- La7 Sb1 Se5 (100) in No. 63: ML-r2SCAN+rVV10 γ$_{surf}$ 1.0 J/m^2
- Mo1 Sc1 (111) in No. 221: ML-DFT (r2SCAN) γ$_{surf}$ 1.2 J/m^2
- As3 In1 Pd3 (100) in No. 29: ML-r2SCAN+rVV10 γ$_{surf}$ 1.0 J/m^2
- Ca4 La1 N1 O4 (112) in No. 139: ML-DFT (r2SCAN) γ$_{surf}$ 0.9 J/m^2